According to ML-r2SCAN+rVV10, Ag3Cr(NH3)6(SN)6·2H2O (space group P-1, #2) has an electron band mass of 7.0 m_e.
At the ML-r2SCAN level, LiBa2Cu3O6 (space group I41/a) shows an electron band mass of 2.74 m_e.
At the ML-r2SCAN level, SrNpPO6 (space group P312) shows an electron band mass of 15.2 m_e.
According to ML-r2SCAN, ZnZrN2 (space group P3m1, #156) has an electron band mass of 1.42 m_e.
At the ML-r2SCAN+rVV10 level, Cs2AcIn6PbS13 (space group P2/m, #10) shows an electron band mass of 1.37 m_e.
According to ML-r2SCAN, BaAc2BeS5 (space group I4/mcm, #140) has an electron band mass of 0.58 m_e.
According to ML-r2SCAN+U, Na2FeMnO6 (space group R3, #146) has an electron band mass of 3.2 m_e.
At the ML-r2SCAN+rVV10 level, C16H15NO2S (space group P-1, #2) shows an electron band mass of 7.0 m_e.
At the ML-r2SCAN+rVV10 level, ordered GaSe0.5S0.5 (space group P-3m1, #164) shows an electron band mass of 0.47 m_e.
At the ML-r2SCAN+U+rVV10 level, BaPO3F·2H2O (space group P-1, #2) shows an electron band mass of 0.50 m_e.
According to ML-r2SCAN+rVV10, In2Ga4Sb3P3 (space group P1) has an electron band mass of 0.071 m_e.
According to ML-r2SCAN+rVV10, RbGaTe2 (space group C2, #5) has an electron band mass of 0.53 m_e.
At the ML-r2SCAN+rVV10 level, CsGaS2 (space group C2/c, #15) shows an electron band mass of 0.46 m_e.
At the ML-r2SCAN level, Cs8Al8Si41Ge20 (space group R3c, #161) shows an electron band mass of 0.40 m_e.
At the ML-r2SCAN+rVV10 level, KBa2F5 (space group I4/mmm) shows an electron band mass of 0.61 m_e.
At the ML-r2SCAN level, AlPaO4 (space group I4_1/amd, #141) shows an electron band mass of 10.3 m_e.
At the ML-r2SCAN+U level, KUI6 (space group R-3, #148) shows an electron band mass of 6.1 m_e.
According to ML-r2SCAN+rVV10, Ce2PaI2N3Cl3F (space group P1, #1) has an electron band mass of 36 m_e.
According to ML-r2SCAN+U, Rb2USBr5 (space group I4mm, #107) has an electron band mass of 7.9 m_e.
According to ML-r2SCAN+rVV10, Fr2CsYCl6 (space group Fm-3m) has an electron band mass of 0.74 m_e.
According to ML-r2SCAN+rVV10, PbAlF7 (space group P2_1, #4) has an electron band mass of 0.73 m_e.
At the ML-r2SCAN+rVV10 level, CaSO4·2H2O gypsum shows an electron band mass of 0.53 m_e.
According to ML-r2SCAN+rVV10, C10H8N4S (space group Pmmm, #47) has an electron band mass of 3.8 m_e.
According to ML-r2SCAN, FeAg3N12O16 (space group P-1, #2) has an electron band mass of 13.2 m_e.